Machine-learning estimates, not calculations

formula, symmetry, case, functional, remark, result
rhombohedral LaAlO3, -, Ti atom occupying an Al site beside Si at an Al site, estimated HSE06, -, binding energy for all-neutral constituents 0.08 eV
wurtzite GaN, P63mc, complex of a Sn atom occupying a Ga site and substitutional Zr on the Ga sublattice, estimated HSE06, shallow levels aren't counted, transition level above valence band (+2/+1) 3.06 eV